Estimated by a model fitted to DFT

monoclinic ZrO2 (P21/c), nearest-neighbour pair of substitutional Sr on the Zr site and substitutional Re on the Zr site | estimated HSE06 | Fermi-level-dependent binding energy at mid-gap: 1.06 eV
monoclinic HfO2, O on the Hf sublattice adjacent to K on the Hf sublattice | ML-HSE06 | complex binding energy, K_Hf(-3) + O_Hf(0) → K_Hf–O_Hf(-3): 1.66 eV